Estimates for ideal, clean interfaces

| compound | theory | remark | work of separation [J/m²] |
|---|---|---|---|
| InGaAs$_{2}$(112) [zincblende (110)]/perovskite CaSnO$_{3}$(010) junction | surrogate r²SCAN+rVV10 | - | 0.72 |
| Zr$_{2}$InN(0001)/CoAl(110) junction | surrogate r²SCAN+rVV10 | - | 4.33 |
| Pm-3n Nb3Pt(110) on Pm-3n Mo3Ge(110) | surrogate r²SCAN+rVV10 | - | 6.3 |
| I-42m Cu2CdSnTe4(001) on Cmcm DyCl3(001) | surrogate r²SCAN+rVV10 | - | 0.15 |
| Pm-3n W(111) on Fm-3m Cu(110) | surrogate r²SCAN+rVV10 | - | 4.79 |
| ThRh$_{3}$(110)/YScO$_{3}$(001) junction | surrogate r²SCAN+rVV10 | this method failed a lab check: work of separation | 2.22 |
| Hf$_{2}$Te(001)/LaS(100) junction | surrogate r²SCAN+rVV10 | - | 0.95 |
| HfB$_{2}$(11$\bar{2}$0)/ZnP$_{2}$(001) junction | surrogate r²SCAN+rVV10 | this method failed a lab check: work of separation | 1.97 |
| I-4 BAsO4(100) on P212121 Ag2SiO3(010) | surrogate r²SCAN+rVV10 | - | 0.73 |
| PbClF(001)/tetragonal HfO$_{2}$(001) junction | surrogate r²SCAN+rVV10 | - | 0.32 |
| InBi(001)/TaIr$_{3}$(100) junction | surrogate r²SCAN+rVV10 | - | 2.95 |
| MgWO$_{4}$(010)/LiI(100) junction | surrogate r²SCAN+rVV10 | - | 0.28 |
| AgMg(110) on RuO2(101) (rutile structure) | surrogate r²SCAN+rVV10 | this method has passed no lab check, and failed one on pairs that react | 2.46 |
| AgGaS$_{2}$(101)/AgLaOS(001) junction | surrogate r²SCAN+rVV10 | - | 1.17 |
| TiAl$_{3}$(001)/ZrTe(10$\bar{1}$0) junction | surrogate r²SCAN+rVV10 | - | 1.92 |
| PtO$_{2}$(010)/CsICl$_{2}$(10$\bar{1}$1) junction | surrogate r²SCAN+rVV10 | - | 0.99 |